ML estimates for real and hypothetical materials (not first-principles results)

formula & symmetry & case & method & remark & result \\
\hline
Bi2CuY (111) surface & #129 & - & ML-r2SCAN meta-GGA & - & WF 4.05 eV \\
La$_{7}$TiNb$_{24}$O$_{72}$ & P1, triclinic & - & ML-r2SCAN+U & - & estimated VBM–CBM gap 1.07 eV \\
ScPt(110)/calcium tungstate (001) contact & - & - & ML-r2SCAN+rVV10 with HSE06 band edges & this method failed a lab check & n-type barrier height 0.71 eV \\
CsPd$_{14}$AgSbS$_{2}$ & P3, trigonal & (0001)-oriented surface & ML-BEEF-vdW, on RPBE's structures & - & adsorption energy ΔE_O calculated with the BEEF-vdW functional 1.60 eV \\
FrRb$_{2}$Tc$_{4}$Cl$_{30}$ & I4/mmm, tetragonal & - & ML-r2SCAN+rVV10 & - & estimated VBM–CBM gap 0.00 eV \\
K$_{8}$Sc$_{3}$Mo$_{2}$I$_{3}$O$_{22}$ & P-1, triclinic & - & ML-r2SCAN meta-GGA & - & bulk elastic modulus 73 GPa \\
amorphous Si70Cr27B3 oxynitride with 50% N & - & - & ML-r2SCAN+rVV10 & a learned potential made the glass & volumetric mass density 3.23 g/cm³ \\
ordered In$_{0.75}$Ga$_{0.25}$P & P-43m, cubic & substitutional Ta on the In site & an ML model of the study of a defect (r2SCAN, against HSE06's band edges) & further charges may be stable & formation energy of the defect with the Fermi level at mid-gap, under growth conditions that favour it 2.53 eV \\